Surrogate-model predictions

Calculations on the Re_Hf substitutional defect in the first coordination shell of the Ba-on-Hf substitution in polar orthorhombic HfO2 with estimated HSE06 yield a pair binding energy (Ba_Hf(-2) + Re_Hf(-5) → Ba_Hf–Re_Hf(-7)) of -1.02 eV. Calculations on interstitial O next to a single Cl interstitial in wurtzite AlN with surrogate HSE06 yield a binding energy evaluated at mid-gap of 1.64 eV. With ML-HSE06, we obtain for a V_Ga vacancy paired with a sodium interstitial in wurtzite GaN a Fermi-level-dependent binding energy at mid-gap of 2.34 eV. With surrogate HSE06, we obtain for B on Si's site next to interstitial Li in 4H-SiC a binding energy at E_F = the valence band's top of 0.99 eV. Calculations on a nearest-neighbor pair of a K atom at an interstitial site and a Ca atom occupying a Zr site in monoclinic ZrO2 with estimated HSE06 (remark: shallow levels aren't counted) yield a ε(+1/-1) above the valence band maximum of 1.11 eV.